# Output of a DFT surrogate

Compound, Method, Remark, Static relative permittivity
amorphous Mg84B16 oxide, ML-r2SCAN, a learned potential made the glass, 9.1
amorphous Nb51S49 oxide, ML-r2SCAN, a learned potential made the glass, 14.1
non-crystalline La26Ge13Se22S39, ML-r2SCAN, a learned potential made the glass, 19.0
non-crystalline Si0.81Mg0.19O0.639N0.781, ML-r2SCAN, a learned potential made the glass, 7.8
amorphous Si52Ti26Al22 oxide, ML-r2SCAN, a learned potential made the glass, 6.89
non-crystalline Si0.93Zr0.07O1.195N0.537, ML-r2SCAN, a learned potential made the glass, 5.92
non-crystalline Al0.81Y0.19O0.571N0.619, ML-r2SCAN, a learned potential made the glass, 11.8
non-crystalline In7As47Se46, ML-r2SCAN, a learned potential made the glass, 14.1
non-crystalline Ge44As19Se37, ML-r2SCAN, a learned potential made the glass, 18.8
non-crystalline Si23Sb16Se15S46, ML-r2SCAN, a learned potential made the glass, 8.4
non-crystalline (SiO2)0.788(Y2O3)0.152(B2O3)0.061, ML-r2SCAN, a learned potential made the glass, 6.85
amorphous Lu62Zr38 oxide, ML-r2SCAN, a learned potential made the glass, 18.4